Formula  Symmetry  Case  Functional  Remark  Result
Rb2Zn(SO4)2·6H2O  P21/c  -  ML-DFT-r2SCAN  -  modulus of rigidity (G) 10.1 GPa
crystalline NbTaC2 on amorphous SiO2  -  -  ML-DFT-r2SCAN  a learned potential made the glass  unrelaxed W_sep 0.94 J/m²
HfCuSiP  P4/nmm  -  ML-DFT-r2SCAN  -  predicted band gap Eg 0.00 eV
Ni8In3GaN2  P21/m  neutral Ga vacancy, Ga-rich conditions  ML-DFT-r2SCAN  -  formation energy E_f 1.85 eV
BaNb(BO3)2  R-3  interstitial O, optimal growth conditions for forming the defect  ML-r2SCAN with HSE06 band edges  further charges may be stable  defect formation energy at mid-gap 1.02 eV
Ga(010)/1L-MoTe2 junction  -  -  ML-r2SCAN+rVV10  -  unrelaxed work of adhesion 0.64 J/m²
Fm-3m Ir(100) on Fm-3m LaSb(100)  -  -  ML-r2SCAN+rVV10  this method failed a lab check  W_sep 3.21 J/m²
Y3Cr2Ga3O12  Ia-3d  neutral O vacancy, O-rich conditions  ML-DFT-r2SCAN  -  formation energy E_f 5.03 eV
MgFeAu2O6  P21  -  ML-r2SCAN+U  -  bulk modulus B 126 GPa
Cd3GdCr8O16  Pm  neutral O vacancy, O-rich conditions  ML-DFT-r2SCAN  -  formation energy E_f 4.79 eV
Cd(10-10)/1L-TiS3 junction  -  -  ML-r2SCAN+rVV10 with HSE06 band edges  this method failed a lab check  electron injection barrier 0.17 eV
KCsNbOF5  Pna21  -  ML-DFT-r2SCAN  -  ε_inf 2.21
SrO-terminated SrTiO3(001) (cubic perovskite type)–CuZn(110) interface  -  -  ML-r2SCAN+rVV10 with HSE06 band edges  -  electron injection barrier 1.07 eV
IrSi on diamond(110)  -  -  ML-DFT-r2SCAN  -  interface energy 4.02 J/m²
Ru(0001)/1L-Bi2Te3 junction  -  -  ML-r2SCAN+rVV10 with HSE06 band edges  this method failed a lab check  electron injection barrier -0.72 eV
a-SiO2/(Sc,Ti)Ox/a-HfO2 (Sc:Ti = 50:50 in the interlayer)  -  -  ML-DFT-r2SCAN  a learned potential made the glass; this method failed a lab check; the HfO2 is largely crystalline  threshold voltage shift -0.070 V
(111) Cu15Sn4 surface  I-43d  -  ML-DFT-r2SCAN  -  adsorption energy of OH calculated with the r²SCAN functional -0.28 eV
CoSi2/InGaP2(001) Schottky junction  -  -  ML-DFT-r2SCAN  -  interface energy 1.39 J/m²
Cs4BiZnInC3  Pma2  temperature: 300  ML-DFT-r2SCAN  -  Tr(κL)/3 of the isotopically pure material at 300 K (BTE, r2SCAN functional) 0.74 W/m·K
LiAlSi2As4  I-4  substitutional Y on the Li site  an ML model of the study of a defect (r2SCAN, against HSE06's band edges)  further charges may be stable  mid-gap defect formation energy in the most favourable chemical-potential limit 2.54 eV
BiAu on amorphous SiO2  -  -  ML-DFT-r2SCAN  a learned potential made the glass  unrelaxed W_sep 0.04 J/m²
GaAs1−xSbx (x = 0.625)–AlAs1−xSbx (x = 0.5) heterointerface, coherently strained to (001)-oriented In0.8125Ga0.1875P  -  -  ML-HSE06 with spin–orbit coupling  this method failed a lab check  band offset CBM(AlAs0.5Sb0.5) − CBM(GaAs0.375Sb0.625) 0.12 eV
Sr5Ac2O8  I4/mmm  -  ML-r2SCAN+rVV10  -  modulus of rigidity (G) 50 GPa
YBiSe3  P21/m  evaluated at temperature T = 300 K  ML-r2SCAN+rVV10  -  κL (isotopically pure) 2.07 W/m·K